## C16H20Cl2La4O4 in C2
ML-r2SCAN+rVV10 results
electron effective mass: 10.2 m_e

## SrMnGe2O6 in C2/c
ML-r2SCAN+U results
electron effective mass: 0.39 m_e

## Mg2GeO4 (110) [Fd-3m] with a Zr3Te (110) [I-4] overlayer
ML-r2SCAN+rVV10 results
remark: this method failed a lab check
work of interfacial separation: 3.88 J m⁻²

## Zn0.3125Cd0.6875Se/ZnTe on GaSb(001)
ML-HSE06 with spin–orbit coupling results
remark: this method failed a lab check
electron barrier from Zn0.3125Cd0.6875Se into ZnTe: 1.22 eV

## ordered Mg0.75Zn0.25Te in P-43m, Cr incorporated on the Zn sublattice
ML-DD-RSH-CAM results
remark: further charges may be stable
trap level Et − Ev (-/0): 2.06 eV

## Ge2Sb2Te5 (0001) [P-3m1] with a Rb2PtC2 (10-10) [P-3m1] overlayer
ML-r2SCAN+rVV10 results
remark: this method failed a lab check
work of interfacial separation: 0.33 J m⁻²

## BL SnSeS3
ML-r2SCAN+rVV10 results
remark: this method failed a lab check
interlayer separation energy: 0.255 J m⁻²

## Si13H18N2O2S in P-1
ML-hybrid DFT (HSE06) results
estimated E_gap: 3.68 eV

## BaSrSn2Bi in Imm2
ML-r2SCAN+rVV10 results
bulk elastic modulus: 34.7 GPa

## Na3FeSc2Ir2O9 in P-6m2
ML-GW (G0W0 from r2SCAN) results
estimated E_gap: 1.32 eV

## GaVO4 in Cmcm, (112) face, from the bulk band edges
ML-DFT (r2SCAN) results
E_vac − E_VBM: 8.46 eV

## KTaO3/Ba0.5Pb0.5TiO3 on Sr0.5Pb0.5SnO3(001)
an ML model of a dielectric-dependent hybrid with spin–orbit coupling results
remark: this method failed a lab check
electron barrier from KTaO3 into Ba0.5Pb0.5TiO3: -0.32 eV

## Cr2(SeO3)(SeO4)(TeO3) in P2_1/c, (001) face, from the bulk band edges
ML-DFT (r2SCAN) results
E_vac − E_VBM: 6.76 eV

## MnGaRhO6 in P4_2nm
ML-hybrid DFT (HSE06) results
estimated E_gap: 1.05 eV

## MnAlSnAu2 in Pmmm
ML-DFT (r2SCAN) results
bulk elastic modulus: 95 GPa

## ordered Mg0.5Zn0.5Te0.5S0.5 in R3m, F incorporated on the S sublattice
ML-r2SCAN with HSE06 band edges results
remark: further charges may be stable
trap level Et − Ev (0/+): 1.61 eV